HgLaAl (P-3m1)
functional: ML-r2SCAN+rVV10
energy of formation: -0.50 eV/atom

W (Im-3m), dilute Ru solute
functional: ML-r2SCAN
heat of solution from its element: 0.86 eV

Mg(0001)–1L-α-In<sub>2</sub>Se<sub>3</sub> (tetrahedral In down) interface
functional: ML-r2SCAN+rVV10 with HSE06 band edges
remark: this method failed a lab check
electron barrier: 0.07 eV

cubic KMgF<sub>3</sub>(110)/orthorhombic RuGa<sub>2</sub>(001) interface
functional: ML-r2SCAN+rVV10 with HSE06 band edges
valence offset (film less substrate): -6.66 eV

BiCa<sub>2</sub>O<sub>2</sub>(PO<sub>4</sub>) (Pnma)
functional: ML-r2SCAN
electronic permittivity: 3.35

Ce (cerium metal) (I4<sub>1</sub>/amd), dilute solid solution of scandium
functional: ML-r2SCAN
heat of solution from its element: 0.32 eV

HfSiS–1L-SnS interface
functional: ML-r2SCAN+rVV10 with HSE06 band edges
remark: this method failed a lab check
electron barrier: 1.60 eV

amorphous Hf80La13Ti7 oxynitride with 76% N
functional: ML-r2SCAN+rVV10
remark: a learned potential made the glass
Young's modulus: 150 GPa